Estimates from a network trained on simulations for possibly hypothetical materials (not calculations)

ML-r²SCAN predicts that Ba2Co3AuSn4 in P-4m2 has a reflectivity at 633 nm of 53.0 %.
ML-r²SCAN gives Hf3Mn4Si4 in Immm a reflectivity at 633 nm of 51.8 %.
ML-r²SCAN predicts that Mg2CaGa in P4/mmm has a reflectivity at 633 nm of 73.4 %.
ML-r²SCAN gives DyCo4B4 in P42/nmc a reflectivity at 633 nm of 55.3 %.
ML-r²SCAN predicts that Zr3Ge3Ru2Pt3 in P1 has a reflectivity at 633 nm of 50.4 %.
ML-r²SCAN gives MnTi3 in P-6m2 a reflectivity at 633 nm of 56.6 %.
ML-r²SCAN predicts that Lu3Mg2Al3Ir in Pmmn has a reflectivity at 633 nm of 58.4 %.
ML-r²SCAN predicts that Sc8GaNb3Se4 in R-3m has a reflectivity at 633 nm of 48.8 %.